Machine-learning estimates for known or invented materials (not calculations).

compound & symmetry & case & method & remark & transition level above valence band (+1/0) [eV] \\
\hline
chalcopyrite MgGeSb₂ & - & substitutional Fe on the Mg site & ML-r²SCAN with HSE06 band edges & further charges may be stable & 0.0 \\
YAgSe₂ & P2₁2₁2₁, orthorhombic & substitutional Zr on the Y site & ML-DD-RSH-CAM & further charges may be stable & 1.5 \\
InLuSb₂ & P4̄m2, tetragonal & antisite Sb on the In sublattice & ML-r²SCAN+rVV10 with HSE06 band edges & further charges may be stable & 0.5 \\
SiO2 & C2221 & N on O's site & ML-DFT-HSE06 & further charges may be stable & 1.2 \\
AlN & P6₃mc, hexagonal & substitutional B on the Al site & ML-DFT-r2SCAN & further charges may be stable & 0.4 \\
Sr₂ZrTiO₆ & Fm3̄m, cubic & substitutional F on the O site & ML-DFT-HSE06 & further charges may be stable & 3.8 \\
BeCdGaS₃ & Cm, monoclinic & substitutional Mg on the Ga site & ML-r²SCAN with HSE06 band edges & further charges may be stable & 0.2 \\
Ba₂Ca₃O₅ & I4/mmm, tetragonal & substitutional F on the O site & ML-DFT-HSE06 & further charges may be stable & 3.7 \\
Mg2SiTe4 & Pnma & Te on Si's site & ML-DFT-HSE06 & further charges may be stable & 0.4 \\
Ga2O3 & R-3c & F on O's site & ML-DD-RSH-CAM & further charges may be stable & 5.9 \\
InGaTe₃ & R3̄, rhombohedral & H interstitial defect & ML-r²SCAN with HSE06 band edges & further charges may be stable & 0.8 \\
CdSe & P3₂21, trigonal & interstitial Cd & ML-r²SCAN+rVV10 with HSE06 band edges & further charges may be stable & 1.3 \\
Rb₃PbPu₃S₈ & R3̄m, rhombohedral & substitutional In on the S site & ML-DFT-HSE06 & further charges may be stable & 1.0 \\
Tb₂GaN₃ & C2/c, monoclinic & N monovacancy & ML-r²SCAN with HSE06 band edges & further charges may be stable; 4f levels left out & 2.5 \\
ZnSiN₂ & Pmc2₁, orthorhombic & antisite N on the Si sublattice & ML-DD-RSH-CAM & further charges may be stable & 2.1 \\
BaTiO3 & R3m & N on O's site & ML-DFT-HSE06 & further charges may be stable & 1.5 \\